Estimates, from a fitted model

Columns: ML-estimated rigidity modulus [GPa]; ML-estimated modulus of compression [gigapascals]; ML-estimated coefficient of linear thermal expansion [×10⁻⁶ K⁻¹]; ML-estimated formation energy [eV/atom]; ML-estimated thermal conductivity [W m⁻¹ K⁻¹]
Y2Zr2Si2N 80, 122, 9.1, -1.20, 6.9
Cr2AgC 74, 165, 10.5, 0.02, 13
Ir2O5 90, 243, 5.3, -0.72, 50
Ti0.9Ga0.1 51, 106, 10.1, -0.15, 7.4
IrGe2 42, 166, 10.3, -0.29, 18
Ti2PSe 77, 124, 11.5, -1.30, 14
CdAl2SiP4 44, 90, 4.6, -0.53, 12
Mo0.54Ti0.46B1.97 230, 271, 6.4, -0.71, 69
MgBa 10, 15.9, 19.2, -0.09, 16
BaP3 24, 40.2, 11.6, -0.79, 2.0
TaMnV 79, 218, 7.8, -0.15, 19
Pt0.96Rh0.04 63, 286, 8.9, 0.04, 55
Cl4KLa 11, 27.2, 24.8, -2.63, 1.3
Ti2CTe 80, 144, 10.5, -0.95, 21
Bi2SeF4 22, 47.2, 20.8, -1.97, 0.77
La0.05Zr0.95Si0.994 90, 139, 8.9, -0.95, 18
P63/mmc Ge0.66Sn0.34 35, 63, 6.7, 0.02, 11
Fe3AsO7 54, 143, 7.6, -1.61, 5.7
Mn0.98Mg0.01Ca0.01C0.99Al0.01O3 48, 112, 12.9, -1.87, 4.0
cobalt(III) oxide 110, 236, 8.1, -1.27, 17
I4/mmm DyTiCu11 48, 125, 14.8, -0.08, 31
Y0.2Sm0.8 20, 37.7, 12.0, -0.04, 8.0
Cr2Fe3GeO8 68, 179, 8.4, -1.94, 3.7
BP0.97N0.03 150, 167, 3.3, -0.52, 150